Surrogate-model predictions

ML-predicted HSE06 gives Ca on Al's site next to interstitial N in wurtzite AlN (space group P63mc) a pair binding energy (energy cost of separating the pair) for E_F = E_v + E_g/2 of 0.43 eV.
ML-estimated HSE06 predicts that the aluminum–bismuth complex (Al_C–Bi_C) in C (carbon) (space group Fd3̄m) has a pair binding energy (energy cost of separating the pair) for (Al_C-Bi_C)⁰ from Al_C⁻¹ + Bi_C⁺¹ of 1.02 eV.
ML-estimated HSE06 gives the tin–zinc complex (Sn_Si–Zn_Si) in alpha-quartz silica (space group P3₂21) a pair binding energy (energy cost of separating the pair) for (Sn_Si-Zn_Si)⁻¹ from Sn_Si⁰ + Zn_Si⁻¹ of 0.27 eV.
surrogate HSE06 predicts that the carbon–carbon complex (C_Si–C_Si) in β-silicon nitride has a pair binding energy (energy cost of separating the pair) for (C_Si-C_Si)⁻⁴ from C_Si⁻² + C_Si⁻² of 0.35 eV.
estimated HSE06 gives the carbon–copper complex (Cᵢ–Cuᵢ) in 4H-silicon carbide (space group P6₃mc) (remark: shallow levels aren't counted) a (+2/+3) level relative to the valence band maximum of 0.28 eV.
ML-estimated HSE06 gives the silicon–zirconium complex (Si_Ga–Zr_Ga) in InGaZnO₄ (IGZO) (space group P2/m) (ordered alloy) a pair binding energy (energy cost of separating the pair) for neutral defects of -0.13 eV.
ML-HSE06 predicts that the vacancy–lithium complex (V_O–Liᵢ) in baddeleyite (zirconia) has a pair binding energy (energy cost of separating the pair) for (V_O-Liᵢ)⁺³ from V_O⁺² + Liᵢ⁺¹ of -0.11 eV.
ML-estimated HSE06 gives the vacancy–vacancy complex (V_Ga–V_Ga) in GaN (gallium nitride) (remark: shallow levels aren't counted) a (0/+1) level's depth below the conduction band minimum of 2.7 eV.
surrogate HSE06 predicts that the germanium–tin complex (Ge_In–Sn_In) in CuAu-type GaInAs₂ (ordered alloy) has a pair binding energy (energy cost of separating the pair) for (Ge_In-Sn_In)⁺² from Ge_In⁺¹ + Sn_In⁺¹ of -0.3 eV.
ML-predicted HSE06 predicts that the strontium–tellurium complex (Sr_Al–Te_O) in α-alumina has a pair binding energy (energy cost of separating the pair) for n-type limit, E_F = E_c of 0.54 eV.
ML-r2SCAN gives W migration by the interstitial mechanism in Ga2O3 (space group C2/m) (β-phase, charge +4) a migration barrier of 1.37 eV.
surrogate HSE06 gives the sulfur–zinc complex (S_O–Zn_In) in bixbyite indium oxide (space group Ia3̄) a pair binding energy (energy cost of separating the pair) for (S_O-Zn_In)⁺³ from S_O⁺⁴ + Zn_In⁻¹ of 2.93 eV.
surrogate HSE06 gives As on W's site next to Fe on W's site in 2H-WS2 (space group P63/mmc) a pair binding energy (energy cost of separating the pair) for (As_W-Fe_W)⁻³ from As_W⁻¹ + Fe_W⁻² of -0.99 eV.
surrogate HSE06 gives the beryllium–vacancy complex (Be_Zr–V_Zr) in HfZrO₄ (HZO) (space group Pc) (ordered alloy) a pair binding energy (energy cost of separating the pair) for neutral defects of 1.73 eV.
estimated HSE06 gives Al on Hf's site next to Re on Hf's site in monoclinic HfO2 (space group P21/c) (remark: shallow levels aren't counted) a (+1/+2) level relative to the valence band maximum of 2.23 eV.
ML-predicted r2SCAN predicts that vacancy-mediated tin diffusion on the zinc sublattice in zinc-blende ZnS (space group F4̄3m) (charge state -2) has a migration barrier of 1.55 eV.
ML-HSE06 gives Zn on Ga's site next to interstitial As in zinc-blende GaAs (space group F-43m) a pair binding energy (energy cost of separating the pair) for (Zn_Ga-Asᵢ)⁺¹ from Zn_Ga⁻¹ + Asᵢ⁺² of 0.97 eV.
estimated HSE06 predicts that the bismuth–chlorine complex (Bi_Si–Clᵢ) in Si (silicon) has a pair binding energy (energy cost of separating the pair) for (Bi_Si-Clᵢ)⁺² from Bi_Si⁺¹ + Clᵢ⁺¹ of -0.37 eV.
ML-predicted HSE06 gives the fluorine–beryllium complex (F_P–Beᵢ) in GaP (gallium phosphide) (remark: shallow levels aren't counted) a (-2/0) level relative to the valence band maximum of 2.15 eV.
ML-estimated HSE06 gives the nitrogen–sodium complex (N_F–Naᵢ) in α-calcium fluoride (remark: shallow levels aren't counted) a (+3/+4) level relative to the valence band maximum of 1.57 eV.
estimated HSE06 gives the lutetium–molybdenum complex (Lu_Si–Mo_Hf) in hafnon (hafnium silicate) a pair binding energy (energy cost of separating the pair) for (Lu_Si-Mo_Hf)⁰ from Lu_Si⁻¹ + Mo_Hf⁺¹ of 0.78 eV.
ML-HSE06 predicts that Re on Mo's site next to interstitial C in 2H-MoS2 (space group P63/mmc) has a pair binding energy (energy cost of separating the pair) for n-type limit, E_F = E_c of 0.91 eV.
surrogate r2SCAN predicts that vacancy-mediated titanium diffusion on the zinc sublattice in ZnTe (zinc telluride) (charge state -2) has a migration barrier of 1.46 eV.
ML-r2SCAN gives copper diffusing interstitially in bixbyite yttrium oxide (space group Ia3̄) (charge state +2) a migration barrier of 0.87 eV.